Estimated by a model fitted to DFT

Calculations on the C_O-Cu_Zr pair in monoclinic ZrO2 with estimated HSE06 (remark: shallow levels aren't counted) yield a transition level for 0/-1 relative to the VBM of 3.68 eV.

With ML-estimated HSE06, we obtain for the first-neighbour pair formed by the Lu_Hf substitutional defect and an extra Ni atom between lattice sites in ferroelectric orthorhombic HfO2 a binding energy at E_F = the conduction band's bottom of 0.05 eV.

Calculations on the K_Ga-C_i pair in zinc-blende GaP with ML-HSE06 (remark: shallow levels aren't counted) yield a 0/-1 thermodynamic level (from VBM) of 0.95 eV.

Calculations on a nearest-neighbor pair of a Ga_i interstitial and a Ga atom at an interstitial site in wurtzite GaN (P63mc) with ML-HSE06 yield a binding energy associated with Ga_i(+1) + Ga_i(+1) + e⁻ → Ga_i–Ga_i(+1) of 1 eV.

With estimated HSE06, we obtain for Ag on C's site next to N on C's site in 4H-SiC a pair binding energy (Ag_C(0) + N_C(+1) → Ag_C–N_C(+1)) of 0.61 eV.

With estimated r2SCAN, we obtain for germanium migration by the vacancy mechanism in CaF2 (Fm-3m) (fluorite-type, on Ca's site, paired with a vacancy of Ca, charge -2) a migration barrier of 1.75 eV.

Calculations on a Si atom occupying a Sn site beside substitutional Sb on the Sn sublattice in rutile SnO2 with ML-HSE06 yield a neutral complex dissociation energy of 0.11 eV.

Calculations on Sr on Ti's site next to interstitial Mn in anatase TiO2 with surrogate HSE06 yield a pair binding energy for a Fermi level at mid-gap of 0.92 eV.

Calculations on the Hf_Ga-Si_Ga complex in CuAu-I ordered InGaAs2 (P-4m2) (an ordered alloy) with ML-estimated HSE06 yield a charge-neutral pair binding energy of -0.26 eV.

With ML-predicted r2SCAN, we obtain for the +3 state of interstitially diffusing Y in Al2O3 (θ-phase) a migration enthalpy of 1.42 eV.

With ML-HSE06, we obtain for a nearest-neighbor pair of interstitial O and a Mo atom occupying a Ga site in β-Ga2O3 (remark: shallow levels aren't counted) a thermodynamic charge transition level (+1/0) from the valence band of 2.63 eV.

Calculations on a nearest-neighbor pair of a C_i interstitial and substitutional Ge on the Si sublattice in α-quartz SiO2 with ML-predicted HSE06 (remark: shallow levels aren't counted) yield a thermodynamic charge transition level (+2/+1) from the valence band of 2.07 eV.

Calculations on the Ge_C-Y_C complex in C (Fd-3m) with surrogate HSE06 yield a binding energy in the neutral charge state of 0.06 eV.

Calculations on interstitial La diffusion in BAs (F-43m) (zinc-blende, charge +3) with surrogate r2SCAN yield a migration barrier of 2.42 eV.

With ML-HSE06, we obtain for the 1NN complex of the As_Si substitutional defect with an extra Mn atom between lattice sites in SiGe, ordered as zinc blende (the real alloy is random) a binding energy when E_F lies at the conduction band's bottom of 0.34 eV.

With ML-estimated r2SCAN, we obtain for diffusing Cu interstitials in charge state +2 in Ge (diamond-cubic) a migration enthalpy of 0.16 eV.